{"formula": "Sr2BiGaSe5", "sg": "No. 36", "case": "T = 300 K", "xc": "ML-r²SCAN+rVV10", "median free path (heat carriers) [nm]": 15.2}
{"formula": "strontium zinc tantalate", "sg": "No. 14", "xc": "ML-HSE06 hybrid DFT", "estimated least direct gap [eV]": 5.19}
{"formula": "Ag2Li2TiS4", "sg": "No. 121", "xc": "ML-r2SCAN meta-GGA", "Debye temperature of the mean phonon frequency [K]": 422}
{"formula": "BaCdAs2", "sg": "No. 139", "xc": "ML-r²SCAN+rVV10", "interband ε2 (1 eV)": 3.96}
{"formula": "Cr10Ga6C", "sg": "No. 162", "xc": "ML-r2SCAN meta-GGA", "Poisson ratio": 0.186}
{"formula": "Ag2W3Ge4", "sg": "No. 14", "xc": "ML-r2SCAN meta-GGA", "mean interband ε2 from 800 to 2500 nm": 34.8}
{"formula": "monoclinic ScTaO4(010)/orthorhombic NaAlF4(010) interface", "xc": "ML-r²SCAN+rVV10 with HSE06 band edges", "conduction offset (film less substrate) [eV]": -1.23}
{"formula": "Rb2LaCeTe4", "sg": "P2/m", "xc": "ML-r2SCAN meta-GGA", "electron polaron binding [meV]": 100}
{"formula": "Sr4CrNb3O12", "sg": "No. 229", "xc": "ML-r2SCAN meta-GGA", "magnon bandwidth [meV]": 238}
{"formula": "Li2CdGeSe2S2", "sg": "No. 31", "xc": "ML-r2SCAN meta-GGA", "total infrared intensity [km/mol]": 2159}
{"formula": "Li5Mn4Ge", "sg": "No. 123", "xc": "ML-r2SCAN meta-GGA", "resistivity times mean free path [×10⁻¹⁶ Ω m²]": 22.7}
{"formula": "MgFe3Ga", "sg": "P21/m", "xc": "ML-r2SCAN meta-GGA", "interband ε2 (3 eV)": 12.9}
{"formula": "LiRhO2(01-15)", "sg": "No. 166", "case": "from the bulk band edges", "xc": "ML-HSE06 hybrid DFT", "electron affinity [eV]": 1.97}
{"formula": "Nb3Ge2SbCN", "sg": "No. 123", "xc": "ML-r2SCAN meta-GGA", "least unscreened plasma energy over polarisations [eV]": 2.75}
{"formula": "YAg6Al", "sg": "No. 107", "xc": "ML-r2SCAN meta-GGA", "resistivity times mean free path along best axis [×10⁻¹⁶ Ω m²]": 13.8}
{"formula": "Ta2Co4PdRh", "sg": "No. 186", "xc": "ML-r2SCAN meta-GGA", "spin polarisation of current [%]": 20}